Machine-learning estimates for possibly hypothetical materials

With ML-G0W0 with spin-orbit coupling, we obtain for LiTlHAsO3 [C2] an estimated band gap of 5.5 eV.